Machine-learning estimates for real and hypothetical materials.

With an ML model of the study of adsorption in HSE06+D4 (starting from r²SCAN's structures), we obtain for the La5Rh2Sb (310) surface (I4/mcm) a HSE06+D4 adsorption energy of nitrogen of -2.4 eV.
With ML-r2SCAN, we obtain for the (110) surface of Ta4Ir (I4/m) a meta-GGA (r2SCAN) adsorption energy for *O of -2.7 eV.
With an ML model of the study of adsorption in HSE06+D4 (starting from r²SCAN's structures), we obtain for the (010) surface of Ga4As2S9 (Pbam) a HSE06+D4 adsorption energy of sulfur of 0.9 eV.
Calculations on the HfPt6S (112) surface (P4/mmm) with ML-RPBE yield an oxygen adsorption energy calculated with the RPBE functional of 0.6 eV.